Estimates for ideal, clean interfaces

ML-predicted r²SCAN+rVV10 predicts that AlInAs₂(001) (P4̄m2) [zincblende (100)] covered by Sr(101̄1) (P6₃/mmc) (remark: this method failed a lab check: work of separation) has a work of separation per unit area of 1.64 J m⁻².
ML-predicted r²SCAN+rVV10 gives ThIr₅(0001) (P6/mmm) covered by LaTe(100) (Fm3̄m) a work of separation per unit area of 3.19 J m⁻².
ML-predicted r²SCAN+rVV10 predicts that Au(100) (Fm3̄m) covered by TiGa₃(112) (I4/mmm) has a work of separation per unit area of 2.48 J m⁻².
ML-predicted r²SCAN+rVV10 predicts that Cd(101̄1) (P6₃/mmc) covered by CuAl(112̄) (C2/m) has a work of separation per unit area of 1.81 J m⁻².